Surrogate-model predictions

Calculations on Au(001) deposited on V-ended SrVO3(001) (cubic perovskite type) with ML-predicted r²SCAN+rVV10 (remark: this method has passed no lab check, and failed one on pairs that react) yield a work of separation of 1 J/m2.
With ML-predicted r²SCAN+rVV10, we obtain for P4/mmm MnIr(110) grown on Fm-3m Ca(110) a work of separation of 2.6 J/m2.
With ML-predicted r²SCAN+rVV10, we obtain for P6/mmm LaCu2(0001) grown on Pm-3m LaPd3(111) a work of separation of 2.5 J/m2.
With ML-predicted r²SCAN+rVV10, we obtain for I4/mcm W5Si3(100) grown on I4/mmm TaNi2(001) a work of separation of 3.4 J/m2.
Calculations on Pm-3m Fe4N(111) grown on Fd-3m SrPd2(111) with ML-predicted r²SCAN+rVV10 yield a work of separation of 2.3 J/m2.
With ML-predicted r²SCAN+rVV10, we obtain for I4/mcm Mo5Ge3(110) grown on Pnma InSbS3(001) (remark: this method failed a lab check: work of separation) a work of separation of 2 J/m2.
Calculations on P-6m2 WN(0001) on P63/mmc MnTe(10-12) with ML-predicted r²SCAN+rVV10 (remark: this method failed a lab check: work of separation) yield a work of separation of 2.3 J/m2.
Calculations on Pm-3m Cu3Au(110) grown on R3m GeTe(11-20) with ML-predicted r²SCAN+rVV10 (remark: this method failed a lab check: work of separation) yield a work of separation of 1.6 J/m2.
Calculations on P42/n Zr3Ge(100) grown on P41212 SiO2(001) with ML-predicted r²SCAN+rVV10 (remark: this method failed a lab check: work of separation) yield a work of separation of 2.7 J/m2.
With ML-predicted r²SCAN+rVV10, we obtain for I4/mmm MoSi2(001) grown on Pnma TiB(210) a work of separation of 4.3 J/m2.
Calculations on P4/mmm CoPt(100) grown on Fm-3m YH2(111) with ML-predicted r²SCAN+rVV10 yield a work of separation of 2.8 J/m2.
With ML-predicted r²SCAN+rVV10, we obtain for Fd-3m YRh2(110) grown on Fm-3m Pt(111) a work of separation of 4.3 J/m2.
Calculations on Os(0001) deposited on NaCl(001) (rock salt type) with ML-predicted r²SCAN+rVV10 (remark: this method failed a lab check: a work of adhesion's change between two substrates) yield a work of separation of 0.5 J/m2.
Calculations on Fm-3m Ir(110) grown on Im-3m Na(100) with ML-predicted r²SCAN+rVV10 yield a work of separation of 2.1 J/m2.
With ML-predicted r²SCAN+rVV10, we obtain for Cmcm LaRh(001) grown on Pnnm Pd2B(101) a work of separation of 3 J/m2.
With ML-predicted r²SCAN+rVV10, we obtain for P63/mmc La(0001) grown on I-42m Cu2ZnGeSe4(101) (remark: this method failed a lab check: work of separation) a work of separation of 2.6 J/m2.
Calculations on P6/mmm YCu5(10-10) grown on C2/m In2Ge2O7(010) with ML-predicted r²SCAN+rVV10 (remark: this method failed a lab check: work of separation) yield a work of separation of 2.8 J/m2.
Calculations on Ca(001) on Mo-ended Mo2B(001) (CuAl2 structure) with ML-predicted r²SCAN+rVV10 (remark: this method has passed no lab check, and failed one on pairs that react) yield a work of separation of 2.3 J/m2.
With ML-predicted r²SCAN+rVV10, we obtain for Pm-3m MgAg(100) grown on P-3m1 BaMg2P2(0001) (remark: this method failed a lab check: work of separation) a work of separation of 1.2 J/m2.
Calculations on Nb(110) on TaN-ended Ta2N(11−21) (ε-Fe2N structure) with ML-predicted r²SCAN+rVV10 (remark: this method has passed no lab check, and failed one on pairs that react) yield a work of separation of 4.2 J/m2.
With ML-predicted r²SCAN+rVV10, we obtain for I4/mmm In(101) on Fd-3m Pd13Te3(111) a work of separation of 3 J/m2.
Calculations on Na(110) on Y2SiO5(−111) (X2 oxyorthosilicate structure) with ML-predicted r²SCAN+rVV10 (remark: this method failed a lab check: a work of adhesion's change between two substrates) yield a work of separation of 0.8 J/m2.
Calculations on P4/mmm CuAu(001) grown on P63/mmc Lu(10-10) with ML-predicted r²SCAN+rVV10 yield a work of separation of 3.9 J/m2.
With ML-predicted r²SCAN+rVV10, we obtain for Cr(110) deposited on LiTaO3(11−20) (lithium niobate type) (remark: this method failed a lab check: a work of adhesion's change between two substrates) a work of separation of 2.1 J/m2.